ML estimates for known or invented materials (not simulated directly).

When the interface of In0.1875Al0.375Ga0.4375As with AlAs on a (001) AlP substrate is calculated with ML-HSE06 with spin–orbit coupling, the predicted band gap of AlAs is 1.64 eV.
When tetragonal Cu9Ga12La12Mg2 (P4/mmm) is calculated with ML-r2SCAN, the spin polarization at EF is 4 %.
When Sr2GdTaO6 (P21/c) is calculated with ML-r2SCAN, the Froehlich coupling parameter of the electron polaron is 2.73.
When LaRh2B2N (I4/mmm) is calculated with ML-r2SCAN, the CIELAB lightness L* is 73.7.
When orthorhombic Ba2OSe (Pmn21) is calculated with ML-r²SCAN+rVV10, the m*h,∥c is 1.62 mₑ.
When cubic Cu3Ni2Si (Fd-3m) is calculated with ML-r2SCAN, the volume-normalised absorption cross-section of a small spherical particle in water over 700–1350 nm is 4.78 μm²/μm³.
We ran ML-r2SCAN on tetragonal Mg2Pd6Sr9Zn (I4mm) and found that its reflectance at 633 nm is 62.9 %.
We ran ML-r2SCAN on tetragonal AlFe4 (I4/m) and found that its transport spin polarization is 74 %.